Estimates for ideal, clean interfaces

[ML-estimated r2SCAN+rVV10] tantalum nitride (10-10) [P-62m] with a C15 YPt₂ (110) overlayer: work of separation = 3.6 J/m²
[ML-estimated r2SCAN+rVV10] Fm-3m Pd(100) on Pm-3m LaPb3(100): work of separation = 3.29 J/m²